Surrogate-model predictions

* tetragonal SnO (space group P4/nmm, tetragonal), Ta hopping between interstitial positions, doubly positive: ML-DFT-HSE06 migration barrier 1.27 eV
* Ga2O3 (space group C2/m), Al migration by the interstitial mechanism, β-phase, charge +1: ML-estimated DFT-r2SCAN migration barrier 1.02 eV
* GaP (space group F-43m), Co migration by the interstitial mechanism, zinc-blende, charge 0: surrogate DFT-HSE06 migration barrier 0.44 eV
* InGaAs2 (space group P-4m2), Pd migration by the interstitial mechanism, ordered zinc-blende, charge +2: ML-DFT-r2SCAN migration barrier 0.5 eV
* zircon-type ZrSiO4 (space group I4_1/amd, tetragonal), Pd hopping between interstitial positions, net charge 0: surrogate DFT-r2SCAN migration barrier 0.3 eV
* bixbyite Sc2O3 (space group Ia-3, cubic), Ge hopping between interstitial positions, net charge +4: surrogate DFT-HSE06 migration barrier 2.05 eV
* SiC (space group P63mc), Mg migration by the interstitial mechanism, 4H, charge +2: surrogate DFT-r2SCAN migration barrier 2.46 eV
* zinc-blende ZnSe (space group F-43m, cubic), Zn-vacancy-assisted migration of Zn-site W, doubly negative: surrogate DFT-r2SCAN migration barrier 1.74 eV
* rhombohedral YOF (space group R-3m, rhombohedral), Ru hopping between interstitial positions, net charge +4: surrogate DFT-r2SCAN migration barrier 2.36 eV
* monoclinic ZrO2 (space group P2_1/c, monoclinic), Mn hopping between interstitial positions, singly positive: surrogate DFT-r2SCAN migration barrier 2.86 eV
* Nb (space group Im-3m), Pd migration by the vacancy mechanism, bcc, on Nb's site, paired with a vacancy of Nb: ML-predicted DFT-r2SCAN migration barrier 1.27 eV
* Si (space group Fd-3m), Cu migration by the vacancy mechanism, diamond-cubic, on Si's site, paired with a vacancy of Si, charge 0: estimated DFT-HSE06 migration barrier 1.06 eV
* anatase TiO2 (space group I4_1/amd, tetragonal), Ti-vacancy-assisted migration of Ti-site Ni, doubly positive: surrogate DFT-HSE06 migration barrier 2.44 eV
* wurtzite BeO (space group P6_3mc, hexagonal), Be-vacancy-assisted migration of Be-site Re, triply negative: surrogate DFT-r2SCAN migration barrier 2.47 eV
* MgO (space group Fm-3m), Lu migration by the vacancy mechanism, rock-salt, on Mg's site, paired with a vacancy of Mg, charge -1: ML-predicted DFT-r2SCAN migration barrier 3.02 eV
* zinc-blende ZnS (space group F-43m, cubic), Zr hopping between interstitial positions, doubly positive: ML-predicted DFT-r2SCAN migration barrier 1.18 eV